crystal, space group, theory, refractive index at 589 nm (across c)
trigonal CsYSnCl6, No. 149, ML-r2SCAN+rVV10 shifted to the HSE06 gap, 1.82